| compound | functional | unrelaxed work of adhesion [J/m²] |
|---|---|---|
| TaN (100) contact to monolayer BiOCl | ML-r2SCAN+rVV10 | 1.20 |